ML estimates for real and hypothetical materials (not simulated directly)

[ML-r2SCAN] LaAu2GaSn in P4/nmm: predicted electronic band gap = 0.0 eV
[ML-r2SCAN] BiMn2O2(AsO4) in C2/c, #15: conduction-band effective mass = 1.0 m_0